SrCr2Te4 in Cmcm by ML-r2SCAN+rVV10 → energy of formation -0.84 eV per atom